Neural-network predictions for materials that may not exist (not simulated directly).

When CuZn(110) on ZrO2(001) (baddeleyite structure) is calculated with ML-r2SCAN+rVV10 (remark: this method failed a lab check), the work of separation is 0.96 J/m².

When a (110) slab of tetragonal Cu2ZnTe [P4/mmm, tetragonal] is calculated with ML-r2SCAN+rVV10, the work function is 4.52 eV.